Machine-learning estimates, not calculations

We ran ML-estimated HSE06 on an As_Hf substitution paired with Be on the Hf site in m-HfO2 and found that its fixed-charge binding energy for As_Hf(+1) + Be_Hf(-2) → As_Hf–Be_Hf(-1) is 0.97 eV.
When Al on Zr's site next to interstitial Co in HfZrO4 (Pc) (an ordered alloy) is calculated with estimated HSE06, the binding energy of the pair in charge state 0 is 0.74 eV.
We ran ML-estimated HSE06 on Co at an interstitial site paired with C at a site normally held by Al at nearest-neighbour distance in α-Al2O3 and found that its binding energy when E_F lies at mid-gap is 1.49 eV.
We ran surrogate HSE06 on interstitial H with Mn occupying one Al site as its nearest neighbour in wurtzite AlN and found that its complex binding energy for total charge +1 is 0.54 eV.
When Ca on the In site next to the In vacancy in c-In2O3 is calculated with surrogate HSE06, the reaction energy gain for Ca_In(-1) + v_In(+1) → Ca_In–v_In(0) is 1.2 eV.
When a fluorine atom at an interstitial site paired with a Ni_i interstitial in zinc-blende GaSb (F-43m) is calculated with estimated HSE06, the binding energy (positive if they attract) (F_i(-1) + Ni_i(0) → F_i–Ni_i(-1)) is 0.19 eV.
We ran ML-estimated HSE06 on In on Zr's site next to Sr on Zr's site in monoclinic ZrO2 (P21/c) and found that its reaction energy gain for In_Zr(-1) + Sr_Zr(-2) → In_Zr–Sr_Zr(-3) is -0.23 eV.
We ran ML-estimated HSE06 on the nearest-neighbour configuration of the Ag-on-Si substitution and an interstitial F atom in diamond cubic Si (Fd-3m) and found that its binding energy (attraction positive) for Ag_Si(0) + F_i(-1) → Ag_Si–F_i(-1) is 1.09 eV.
When a nearest-neighbor pair of S at an O site and substitutional Be on the Sc sublattice in cubic Sc2O3 (Ia-3) is calculated with ML-estimated HSE06, the fixed-charge binding energy for Be_Sc(-1) + S_O(+4) → Be_Sc–S_O(+3) is 3.67 eV.
We ran surrogate HSE06 on the C_i-Ni_i pair in SiGe, ordered as zinc blende (the real alloy is random) and found that its binding energy (positive if they attract) (C_i(+1) + Ni_i(0) → C_i–Ni_i(+1)) is 0.68 eV.
When Al on Ga's site next to W on Ga's site in zinc-blende GaP is calculated with surrogate HSE06, the fixed-charge binding energy for Al_Ga(0) + W_Ga(-1) → Al_Ga–W_Ga(-1) is 0.03 eV.
We ran ML-predicted HSE06 on Cd on In's site next to F on O's site in InGaZnO4 (P2/m) (an ordered alloy) and found that its binding energy (positive if they attract) (Cd_In(-1) + F_O(+1) → Cd_In–F_O(0)) is 0.61 eV.